Predictions of a model fitted to DFT for real and hypothetical materials (not simulated directly):

## Tc5Na (space group #12)
ML-DFT (r2SCAN) results
imaginary dielectric function ε_2 (interband only) at 1 eV: 45

## Ti2SnSe6 (space group #162)
ML-r2SCAN+rVV10 results
imaginary dielectric function ε_2 (interband only) at 1 eV: 11

## TiTa2 (space group #136)
ML-DFT (r2SCAN) results
imaginary dielectric function ε_2 (interband only) at 1 eV: 54

## SrLa4 (space group #87)
ML-DFT (r2SCAN) results
imaginary dielectric function ε_2 (interband only) at 1 eV: 46

## Y2Pd3NbAl4 (space group #115)
ML-DFT (r2SCAN) results
imaginary dielectric function ε_2 (interband only) at 1 eV: 37

## Sc2AlSe (space group #63)
ML-DFT (r2SCAN) results
imaginary dielectric function ε_2 (interband only) at 1 eV: 23

## MgZnMn3 (space group I4mm)
ML-DFT (r2SCAN) results
imaginary dielectric function ε_2 (interband only) at 1 eV: 36

## La2YMg6Ga19Ag3 (space group #107)
ML-DFT (r2SCAN) results
imaginary dielectric function ε_2 (interband only) at 1 eV: 63